Machine-learning estimates, not calculations

ZnTe, aluminum interstitial migration, singly positive | ML-DFT (r2SCAN) | migration barrier 0.86 eV
4H-SiC, sulfur–cadmium complex (SC–CdSi) | ML-estimated hybrid DFT (HSE06) | association energy (energy cost of separating the pair) for Cd_Si²⁻ + S_C²⁺ → (Cd_Si–S_C)⁰ 2.55 eV
HfO2 in Pca21, Si migration by the interstitial mechanism, polar orthorhombic, charge -2 | ML-predicted hybrid DFT (HSE06) | migration barrier 1.1 eV
alpha-quartz SiO₂, vacancy–sodium complex (VO–NaSi) | surrogate hybrid DFT (HSE06) | association energy (energy cost of separating the pair) for Na_Si³⁻ + V_O⁰ → (Na_Si–V_O)³⁻ 1.21 eV
In2O3 in Ia-3, Se migration by the vacancy mechanism, bixbyite, on O's site, paired with a vacancy of O, charge +2 | ML-predicted DFT (r2SCAN) | migration barrier 2.13 eV
monoclinic ZrO₂, manganese–scandium complex (Mnᵢ–Sc_Zr) | surrogate hybrid DFT (HSE06) | association energy (energy cost of separating the pair) for Fermi level at the conduction band minimum 0 eV
HfZrO4 in Pc, Ca on Zr's site next to P on Zr's site, an ordered alloy | estimated hybrid DFT (HSE06) | association energy (energy cost of separating the pair) for Ca_Zr⁰ + P_Zr¹⁺ → (Ca_Zr–P_Zr)¹⁺ 1.01 eV
GaAs, rhenium–hafnium complex (ReGa–HfGa) | ML-hybrid DFT (HSE06) | association energy (energy cost of separating the pair) for Hf_Ga¹⁺ + Re_Ga¹⁻ → (Hf_Ga–Re_Ga)⁰ 0.41 eV
alpha-quartz GeO₂ in P3₁21, magnesium–cadmium complex (MgGe–CdGe) | ML-predicted hybrid DFT (HSE06) | association energy (energy cost of separating the pair) for neutral pair from neutral constituents 2.17 eV
monoclinic Ga₂O₃, vanadium interstitial adjacent to germanium substituting for gallium | ML-hybrid DFT (HSE06) | association energy (energy cost of separating the pair) for Ge_Ga¹⁺ + vanadiumᵢ²⁺ → (Ge_Ga–vanadiumᵢ)³⁺ -0.79 eV
antiferrodistortive SrTiO₃, gallium–calcium complex (GaSr–CaTi) | surrogate hybrid DFT (HSE06) | association energy (energy cost of separating the pair) for neutral pair from neutral constituents 2.69 eV
AlN, tungsten–tin complex (WAl–SnAl) | ML-predicted hybrid DFT (HSE06) | association energy (energy cost of separating the pair) for Sn_Al¹⁺ + W_Al¹⁺ → (Sn_Al–W_Al)²⁺ -0.39 eV